Surrogate-model predictions for known or invented materials (not first-principles results).

At the ML-r2SCAN+rVV10 level, KSbO2 (Pbcm) shows a ΔEf of -1.70 eV atom⁻¹.

At the ML-DFT-r2SCAN level, Au1 Li12 Pt7 (P4₂/m) shows a ΔEf of -0.52 eV atom⁻¹.

According to ML-DFT-r2SCAN, Pt1 Si3 Y3 (C2/m) has a ΔEf of -1.06 eV atom⁻¹.

At the ML-DFT-r2SCAN level, Ir1 Nb1 Zr2 (P4/mmm) shows a ΔEf of -0.48 eV atom⁻¹.